These calculated values have been blurred a little, so none is exact

At the approximate r2SCAN level, the tellurium–vacancy pair moving on the silicon sublattice in SiC (No. 216) (3C, 1+ charge state, unpaired electrons: 1) shows a barrier to long-range migration in three dimensions of 5.79 eV.
According to approximate HSE06, the (As_{N}–C_{N}) defect complex in GaN has a pairing energy (positive if bound) for As_{N}⁰ + C_{N}⁰ → (As_{N}–C_{N})⁰ of 0.53 eV.
At the approximate HSE06 level, the (C_{O}–Y_{Al}) defect complex in corundum (Al₂O₃) shows a pairing energy (positive if bound) for C_{O}⁺ + Y_{Al}⁰ → (C_{O}–Y_{Al})⁺ of 0.64 eV.
At the approximate HSE06 level, the (Al_{Hf}–Lu_{Hf}) defect complex in monoclinic HfO₂ (No. 14) (remark: the host may rearrange around Al_Hf–Lu_Hf(+1); a lower state of Al_Hf–Lu_Hf(+1) may be missing; the host may rearrange around Al_Hf–Lu_Hf(0)) shows a transition level ε(+/0) measured down from the CBM of 5.4 eV.
At the approximate HSE06 level, the (Ga_{Ge}–N_{O}) defect complex in argutite (GeO₂) shows a pairing energy (positive if bound) for Ga_{Ge}⁻ + N_{O}⁻ → (Ga_{Ge}–N_{O})²⁻ of -0.56 eV.
At the approximate HSE06 level, the (P_{Si}–S_{Si}) defect complex in Si shows a pairing energy (positive if bound) for P_{Si}⁺ + S_{Si}⁰ → (P_{Si}–S_{Si})⁺ of 1.35 eV.
At the approximate HSE06 level, the (Zr_{Si}–Oᵢ) defect complex in α-quartz SiO₂ (No. 154) shows a transition level ε(+/0) measured from the VBM of 1.19 eV.
At the approximate HSE06 level, the (Be_{Ga}–Be_{Ga}) defect complex in β-Ga₂O₃ shows a transition level ε(0/−) measured from the VBM of 1.18 eV.